crystal & symmetry & method & result \\
\hline
ZrCr2 on Ga2AsP(001) & - & ML-DFT (r2SCAN) & interfacial energy -0.3 J/m2 \\
Ba$_{5}$ScSe$_{6}$ & C2/m & ML-r²SCAN+rVV10 & estimated bandgap energy 0.0 eV \\